Compound	Space group	Case	Functional	γ_surf [J m-2]
Ag2ZnGeSe3S	Cm	(100) surface	ML-r2SCAN+rVV10	0.47
Mo4As3PRh4	Pnma, No. 62	(101) surface	ML-r2SCAN	1.70
ordered Sc0.25Al0.75N	Cm, No. 8	(010) surface	ML-r2SCAN	1.97
Th4Zr2Ga6Pd3	P-43m	(221) surface	ML-r2SCAN	1.42